Machine-learning estimates

1. Y4Mg2C in Cmmm: ML-r²SCAN, quasi-harmonic to first order r2SCAN-calculated average linear thermal expansivity at room temperature 10 ppm/K
2. RbK2Na9Sn4 in P321: ML-r²SCAN+rVV10, quasi-harmonic to first order r2SCAN-calculated average linear thermal expansivity at room temperature 35 ppm/K
3. hexagonal Ge3MoS8 in #187: ML-r²SCAN+rVV10 average linear thermal expansivity at room temperature 9 ppm/K
4. cubic CaNbGa5 in #229: ML-DFT (r2SCAN) average linear thermal expansivity at room temperature 14 ppm/K